Machine-learning estimates, not calculations

[surrogate HSE06] h-BN (P63/mmc), Ag on B's site next to K on B's site (remark: shallow levels aren't counted): transition level ε(+1/+2) measured from the VBM = 0.59 eV
[ML-estimated HSE06] C (Fd-3m), Mg on C's site next to Sb on C's site (remark: shallow levels aren't counted): transition level ε(-1/0) measured from the VBM = 3.69 eV
[ML-estimated HSE06] 4H-SiC (P63mc), Ga on C's site next to P on Si's site: binding energy Eb ((Ga_{C}–P_{Si})^{0} formed from Ga_{C}^{-1} + P_{Si}^{+1}, energy cost of separating the pair) = 1.26 eV
[ML-HSE06] beta-gallium sesquioxide (C2/m), Mo atom occupying a Ga lattice site adjacent to the O self-interstitial: binding energy Eb ((Mo_{Ga}–O_{i})^{0} formed from Mo_{Ga}^{0} + O_{i}^{0}, energy cost of separating the pair) = 1.49 eV
[ML-predicted HSE06] zinc-blende CdTe (F-43m), P on Te's site next to interstitial Cl: binding energy Eb (neutral pair from neutral constituents, energy cost of separating the pair) = 1.45 eV
[surrogate HSE06] zinc-blende ZnS (F-43m), N atom occupying a S lattice site adjacent to a Cl interstitial defect (remark: shallow levels aren't counted): transition level ε(-2/0) measured from the VBM = 1.92 eV
[estimated HSE06] zirconium(IV) silicate (I41/amd), Y atom occupying a Zr lattice site adjacent to a Li interstitial defect: binding energy Eb ((Y_{Zr}–Li_{i})^{+1} formed from Y_{Zr}^{0} + Li_{i}^{+1}, energy cost of separating the pair) = 0.17 eV
[ML-predicted HSE06] monoclinic HfO2 (P21/c), C on O's site next to interstitial vanadium (V, which isn't a vacancy): binding energy Eb (neutral pair from neutral constituents, energy cost of separating the pair) = 3.79 eV